Learned estimates of DFT results for possibly hypothetical materials (not first-principles results).

crystal & symmetry & case & functional & ionization potential [eV] \\
\hline
BaYAgSe$_3$ (131) & #63 & from the bulk band edges & ML-HSE06 & 4.77 \\